Estimated by a model fitted to DFT

ML-predicted HSE06 gives a Ni–P defect pair (Niᵢ–P_Si) in 3C-carborundum a complex binding energy (neutral pair from neutral constituents, positive if bound) of 0.06 eV. ML-HSE06 predicts that a vacancy–Cl defect pair (VIn–ClP) in indium monophosphide (InP) has a complex binding energy (Cl_P⁺² + V_In⁻² → (Cl_P–V_In)⁰, positive if bound) of 2.31 eV. ML-predicted HSE06 predicts that a Se–Mn defect pair (SeN–MnAl) in aluminium nitride (AlN) has a complex binding energy (Mn_Al⁺¹ + Se_N⁺¹ → (Mn_Al–Se_N)⁺², positive if bound) of 0.15 eV. ML-estimated HSE06 predicts that Na on Ga's site next to Ta on Ga's site in zinc-blende GaAs in F-43m has a complex binding energy (E_F = E_v + E_g/2, positive if bound) of 1.15 eV. surrogate HSE06 predicts that a Li–S defect pair (Liᵢ–S_C) in cubic diamond (carbon) has a complex binding energy (S_C⁺¹ + Liᵢ⁺¹ → (S_C–Liᵢ)⁺², positive if bound) of -0.36 eV. surrogate HSE06 predicts that Si on Hf's site next to Te on O's site in monoclinic HfO2 in P21/c has a complex binding energy (neutral pair from neutral constituents, positive if bound) of 2.26 eV. estimated HSE06 predicts that a Sn–Si defect pair (SnZr–SiO) in monoclinic zirconium oxide has a complex binding energy (neutral pair from neutral constituents, positive if bound) of 1.12 eV. surrogate HSE06 gives a Be–As defect pair (Beᵢ–As_Si) in elemental silicon (Si) a complex binding energy (As_Si⁺¹ + Beᵢ⁰ → (As_Si–Beᵢ)⁺¹, positive if bound) of 0.29 eV. surrogate HSE06 predicts that a S–Mo defect pair (SO–MoGa) in beta-gallia has a complex binding energy (E_F = E_v + E_g/2, positive if bound) of -0.03 eV. ML-predicted HSE06 gives a Fe–Cr defect pair (Feᵢ–Crᵢ) in molybdenite (molybdenum(IV) sulfide) in P6₃/mmc a complex binding energy (n-type limit, E_F = E_c, positive if bound) of 0.48 eV. surrogate HSE06 predicts that a vacancy–Sn defect pair (VW–SnW) in 2H-tungsten(IV) selenide in P6₃/mmc has a complex binding energy (neutral pair from neutral constituents, positive if bound) of 0.87 eV. surrogate HSE06 predicts that C on Si's site next to interstitial Si in zinc-blende SiGe in F-43m (an ordered alloy) has a complex binding energy (E_F = E_v + E_g/2, positive if bound) of 1.26 eV. estimated HSE06 predicts that Na on Ti's site next to interstitial Cr in rutile TiO2 in P42/mnm has a complex binding energy (neutral pair from neutral constituents, positive if bound) of 6.17 eV. ML-predicted HSE06 gives Ca on Zn's site next to interstitial N in InGaZnO4 in P2/m (an ordered alloy) a complex binding energy (neutral pair from neutral constituents, positive if bound) of 0.2 eV. ML-predicted HSE06 predicts that a Fe–Al defect pair (Feᵢ–Al_Zr) in ordered Hf₀.₅Zr₀.₅O₂ in Pc (ordered arrangement of the alloy atoms) has a complex binding energy (Al_Zr⁻¹ + Feᵢ⁺³ → (Al_Zr–Feᵢ)⁺², positive if bound) of 1.62 eV. ML-HSE06 gives a Sn–Nb defect pair (SnHf–NbHf) in hafnium(IV) silicate (HfSiO₄) in I4₁/amd a complex binding energy (E_F = E_v + E_g/2, positive if bound) of -0.01 eV. ML-HSE06 gives a vacancy–C defect pair (VSi–CO) in α-quartz silicon(IV) oxide a complex binding energy (neutral pair from neutral constituents, positive if bound) of 6.77 eV. surrogate HSE06 gives a Fe–Be defect pair (FeAl–BeAl) in alpha-aluminium oxide in R3̄c a complex binding energy (Be_Al⁰ + Fe_Al⁰ → (Be_Al–Fe_Al)⁰, positive if bound) of 0.75 eV. estimated HSE06 gives a La–Cd defect pair (LaZr–CdZr) in zircon (ZrSiO₄) a complex binding energy (Cd_Zr⁻² + La_Zr⁻¹ → (Cd_Zr–La_Zr)⁻³, positive if bound) of -0.49 eV. surrogate HSE06 predicts that a Si–F defect pair (SiB–FN) in cubic boron nitride has a complex binding energy (p-type limit, E_F = E_v, positive if bound) of -1.65 eV. ML-estimated HSE06 predicts that a Se–Li defect pair (SeN–LiGa) in gallium mononitride (GaN) has a complex binding energy (Li_Ga⁰ + Se_N⁺¹ → (Li_Ga–Se_N)⁺¹, positive if bound) of 1.33 eV. estimated HSE06 gives the vanadium interstitial complexed with a Br-for-F substitution in fluorite calcium difluoride a complex binding energy (Br_F⁰ + vanadiumᵢ⁻¹ → (Br_F–vanadiumᵢ)⁻¹, positive if bound) of 0.67 eV. ML-HSE06 predicts that a Re–Cd defect pair (ReCu–CdCu) in cuprite dicopper oxide has a complex binding energy (n-type limit, E_F = E_c, positive if bound) of 0.4 eV. estimated HSE06 gives an Y–As defect pair (YLa–AsLa) in hexagonal lanthanum(III) oxide in P3̄m1 a complex binding energy (As_La⁺² + Y_La⁰ → (As_La–Y_La)⁺², positive if bound) of 0.27 eV.